Furthermore, As₈Cd₀.₀₄Zn₈.₀₆ exhibits an ML-estimated formation enthalpy per atom of -0.15 eV/at..

Furthermore, Ga0.5Nd0.5S [P63/mmc] exhibits an ML-estimated index of refraction of 2.99.